# Neural-network predictions for real and hypothetical materials

[an ML model of a dielectric-dependent hybrid + SOC] LaScO3/KTaO3 heterojunction, strained to Ba0.5Sr0.5ZrO3 (001) (remark: this method failed a lab check): VBM of LaScO3 relative to KTaO3 = -0.17 eV